According to ML-r²SCAN+rVV10, TiVRhAl (space group F-43m) (temperature: 300) has a mean lattice thermal conductivity with one isotope of each element at 300 K by the Boltzmann equation in r2SCAN of 20.5 W/(m K).

At the ML-r2SCAN meta-GGA level, LiInSe2 (space group I-42d) shows a mean lattice thermal conductivity with one isotope of each element at 300 K by the Boltzmann equation in r2SCAN of 6.8 W/(m K).